# Approximate values from a learned model for real and hypothetical materials

Cr3S4 (C2/m) was studied in ML-r2SCAN meta-GGA, where its vibrational free energy (600 K) equals -95 meV/atom.
Within ML-r2SCAN meta-GGA, GaNi2Ti2Sb (I-42d) is found to have a vibrational free energy (600 K) of -116 meV/atom.
Within ML-r2SCAN+U, ZrMnO3 (R3c) is found to have a vibrational free energy (600 K) of -58 meV/atom.
Within ML-r2SCAN meta-GGA, Cu16MgO32 (P2/m) is found to have a vibrational free energy (600 K) of -34 meV/atom.
Within ML-r2SCAN meta-GGA, Tb2SCl4 (C2/c) is found to have a vibrational free energy (600 K) of -165 meV/atom.
SnCu3Ge4 (P-43m) was studied in ML-r2SCAN meta-GGA, where its vibrational free energy (600 K) equals -190 meV/atom.
Within ML-r2SCAN+U+rVV10, La2CrF5 (P-1) is found to have a vibrational free energy (600 K) of -125 meV/atom.
Li3TeO4F (P21/m) was studied in ML-r2SCAN+rVV10, where its vibrational free energy (600 K) equals -33 meV/atom.
Within ML-r2SCAN meta-GGA, GeC (germanium carbide) (Cmcm) is found to have a vibrational free energy (600 K) of -11 meV/atom.
Within ML-r2SCAN meta-GGA, NbBiCaO6 (P-31c) is found to have a vibrational free energy (600 K) of -60 meV/atom.
Within ML-r2SCAN+U, MnZnB4O8 (F-43m) is found to have a vibrational free energy (600 K) of 47 meV/atom.
Within ML-r2SCAN+rVV10, VCa2O4Cl (Pbcm) is found to have a vibrational free energy (600 K) of -65 meV/atom.
Ta2NbSbO10 (C2/c) was studied in ML-r2SCAN meta-GGA, where its vibrational free energy (600 K) equals -36 meV/atom.
Within ML-r2SCAN+rVV10, Ba5Sb3 (P63/mcm) is found to have a vibrational free energy (600 K) of -279 meV/atom.
Within ML-r2SCAN+rVV10, FeV2Te2Se8 (R-3m) is found to have a vibrational free energy (600 K) of -181 meV/atom.
ZnErAsO (P4/nmm) was studied in ML-r2SCAN meta-GGA, where its vibrational free energy (600 K) equals -137 meV/atom.
Na24Er7GaBr48 (P-1) was studied in ML-r2SCAN+rVV10, where its vibrational free energy (600 K) equals -225 meV/atom.
Within ML-r2SCAN meta-GGA, Nb18Fe4O51 (C2/m) is found to have a vibrational free energy (600 K) of -38 meV/atom.
Hg3Zn2Mg3Sb4 (R-3) was studied in ML-r2SCAN+rVV10, where its vibrational free energy (600 K) equals -241 meV/atom.
Within ML-r2SCAN+U, PtLa4O8 (Cmmm) is found to have a vibrational free energy (600 K) of -84 meV/atom.
Within ML-r2SCAN+rVV10, Ga4PbO7 (C2/c) is found to have a vibrational free energy (600 K) of -63 meV/atom.
Within ML-r2SCAN+U, RaSi(PO4)2 (C2/m) is found to have a vibrational free energy (600 K) of 4 meV/atom.
Within ML-r2SCAN meta-GGA, Sn2CdRb2S4 (Iba2) is found to have a vibrational free energy (600 K) of -211 meV/atom.
Pd3Mg2O8 (P63mc) was studied in ML-r2SCAN+U, where its vibrational free energy (600 K) equals -14 meV/atom.